Surrogate-model predictions (not first-principles results)

Calculations on SbAs2Tm (space group R3m) with ML-r²SCAN+rVV10 yield a free-carrier plasma frequency of 1.25 eV.
With ML-r2SCAN, we obtain for CaPd4Al3 (space group R-3m) a free-carrier plasma frequency of 5.85 eV.